Estimated by a model fitted to DFT

crystal & symmetry & system & theory & remark & result \\
\hline
zinc-blende GaAs & - & nearest-neighbor pair of a Si_As substitution and an I atom occupying an As site & ML-HSE06 & - & binding energy for all-neutral constituents 1.74 eV \\
silicon & - & nearest-neighbor pair of a Si atom at an interstitial site and a Co_i interstitial & surrogate HSE06 & shallow levels aren't counted & ε(0/-1) − E_V 0.95 eV \\
low quartz (SiO2) & - & Si_O-Zr_Si pair & estimated HSE06 & - & complex binding energy for total charge 0 0.41 eV \\
4H-SiC & - & P on C's site next to interstitial Fe & ML-estimated HSE06 & - & fixed-charge binding energy for P_C(+1) + Fe_i(0) → P_C–Fe_i(+1) 0.13 eV \\
β-Si3N4 & - & single C atom replacing N with substitutional Zn on the Si site as its nearest neighbour & ML-HSE06 & shallow levels aren't counted & thermodynamic -2/-3 level above the valence band 3.92 eV \\
rutile SnO2 & - & Zr_Sn substitutional defect and P occupying one Sn site side by side & estimated HSE06 & - & equilibrium binding energy at the conduction band's bottom 0.26 eV \\
ZrO2 & - & interstitial Mo with charge +2, tetragonal & surrogate HSE06 & - & rate-limiting migration barrier 1.88 eV \\
alpha-Al2O3 & R-3c & substitutional Y on the Al site in the first coordination shell of one Fe atom in place of a host Al atom & surrogate HSE06 & - & reaction energy gain for Fe_Al(-1) + Y_Al(0) → Fe_Al–Y_Al(-1) 0.23 eV \\
HfZrO4 & Pc & O on the Zr sublattice in the first coordination shell of Sc substituting for Hf, an ordered alloy & surrogate HSE06 & - & binding energy associated with O_Zr(0) + Sc_Hf(-1) → O_Zr–Sc_Hf(-1) 0.35 eV \\
monoclinic HfO2 & - & Se on O moving with a neighbouring V_O carrying total charge 0 & surrogate HSE06 & - & migration barrier 3.22 eV \\
β-Ga2O3 & - & complex of Zr replacing a Ga atom and a N_i interstitial & ML-estimated HSE06 & - & binding energy evaluated at the host's own trapped hole's level -0.98 eV \\
diamond-cubic Ge & - & 1NN complex of one F atom in an interstitial position with an interstitial Ge atom & ML-predicted HSE06 & - & binding energy (positive if they attract) (Fermi level at mid-gap) 1.07 eV \\